ML estimates for materials that may not exist (not first-principles results).

At the ML-DFT (r2SCAN) level, the tetragonal bismuth orthotantalate (1 0 1) surface (I4₁/a) (from the bulk band edges) shows an ionization potential (IP) of 5.86 eV.
According to ML-r2SCAN+rVV10, C4H6Cl4O2S (P-1) has a formation enthalpy of -0.41 eV/atom.
At the ML-DFT (r2SCAN) level, orthorhombic Al₂Te₂S (Pmmn) shows an estimated electronic band gap of 2.19 eV.
According to ML-r2SCAN+rVV10 with HSE06 band edges, the Pb(111)–1L PtTe₂ interface (remark: this method failed a lab check) has an electron injection barrier of 0.62 eV.
According to ML-hybrid DFT (HSE06), monoclinic Ca₂NbWO₆ (P2₁/c) has a high-frequency dielectric constant of 6.54.
According to ML-DFT (r2SCAN), SiPdGa (P-62c) has an electron-phonon resistivity at 300 K of 36.2 micro-ohm cm.
At the ML-r2SCAN with hybrid band edges level, a-La₀.₅Sm₀.₅O₁.₀₉N₀.₂₇ on GaN (remark: a learned potential made the glass; this method failed a lab check; 4f levels left out) shows a conduction band offset (CBO, the insulator relative to the semiconductor) of 0.86 eV.
According to ML-r2SCAN+rVV10, MgCdTe4SiBr8 (Cm) has a formation enthalpy of -0.80 eV/atom.
According to ML-DFT (r2SCAN), orthorhombic BaCd₂Sb₂ (Pnma) (temperature: 300) has a direction-averaged phonon thermal conductivity of the isotopically pure crystal at 300 K from the Boltzmann transport equation with r2SCAN of 0.65 W/(m·K).
According to ML-r2SCAN+rVV10, orthorhombic Si₆H₈MnO₄S₂ (P2₁2₁2) has an effective mass of electrons of 2.9 m₀.
At the ML-DFT (r2SCAN) level, telluropalladinite (Pd₉Te₄) shows an α_V/3 at 300 K of 14.2 ×10⁻⁶ K⁻¹.
According to an ML model of a dielectric-dependent hybrid with spin–orbit coupling, KₓAg₁₋ₓNbO₃ (x = 0.5)/LaYO₃ (substrate: Ba₀.₅Sr₀.₅HfO₃(001)) (remark: this method failed a lab check) has a VBO (first layer relative to the second layer) of 0.60 eV.